Approximate values from a learned model for materials that may not exist (not simulated directly)

According to ML-HSE06, Ca6AlGaP6 (space group P-1) has a high-frequency dielectric constant of 7.43.

At the ML-HSE06 level, WMoSe2O2 (space group P-3m1) shows a high-frequency dielectric constant of 9.9.

According to ML-r2SCAN+U and HSE06, NiFeNb4O12 (space group Cmmm) has a high-frequency dielectric constant of 5.50.

According to ML-r2SCAN, NaReBN3 (space group C2) has a clamped-ion permittivity ε_∞ computed with the r2SCAN functional of 7.46.